Estimates from a network trained on simulations:

With ML-r2SCAN+rVV10, we obtain for AgBi$_3$GeTe$_7$ in P6$_3$, hexagonal a distance to the next valence band of 0.03 eV.
With ML-r2SCAN, we obtain for Bi$_2$S$_3$O$_9$ in P6$_3$/m, hexagonal a distance to the next valence band of 0.01 eV.
With ML-r2SCAN, we obtain for Zn$_4$Se$_3$S in R3m, rhombohedral a distance to the next valence band of 0.00 eV.
With ML-r2SCAN+rVV10, we obtain for the potassium uranium sulfide K4US5 in I4/m a distance to the next valence band of 0.02 eV.
Calculations on the lutetium titanium oxide Lu$_2$Ti$_4$O$_{11}$ in C2/c, monoclinic with ML-r2SCAN yield a distance to the next valence band of 0.00 eV.
With ML-r2SCAN, we obtain for Cd$_8$Zr$_7$HfCa$_{16}$S$_{40}$ in C2, monoclinic a distance to the next valence band of 0.00 eV.
Calculations on C10H10O7 in P-1 with ML-r2SCAN+rVV10 yield a distance to the next valence band of 0.04 eV.
With ML-r2SCAN, we obtain for SrTmAgS3 in C2/m a distance to the next valence band of 0.66 eV.
With ML-r2SCAN+rVV10, we obtain for AlInSe$_3$S$_2$ in Cc, monoclinic a distance to the next valence band of 0.17 eV.
Calculations on AcOCl in P4/nmm, tetragonal with ML-r2SCAN yield a distance to the next valence band of 0.00 eV.
With ML-r2SCAN+rVV10, we obtain for Ag$_2$Ba$_2$AsP in P$\bar{6}$m2, hexagonal a distance to the next valence band of 0.00 eV.
Calculations on CsAgHg6AsP2Br5 in P-1 with ML-r2SCAN+rVV10 yield a distance to the next valence band of 0.18 eV.
With ML-r2SCAN+rVV10, we obtain for HgSbAsS$_4$ in Pc, monoclinic a distance to the next valence band of 0.05 eV.
Calculations on the magnesium cadmium selenide Mg$_4$CdSe$_5$ in I$\bar{4}$m2, tetragonal with ML-r2SCAN yield a distance to the next valence band of 0.00 eV.
Calculations on Ga$_2$Na$_2$GeS$_6$ in Fdd2, orthorhombic with ML-r2SCAN yield a distance to the next valence band of 0.00 eV.
Calculations on the titanium tantalum nitride TiTaN$_3$ in P3m1, trigonal with ML-r2SCAN yield a distance to the next valence band of 0.44 eV.